According to ML-r2SCAN+rVV10 shifted to the HSE06 gap, Cs2Ga2Sb2Se in C2/m, #12 has a birefringence Δn at long wavelengths of 0.64.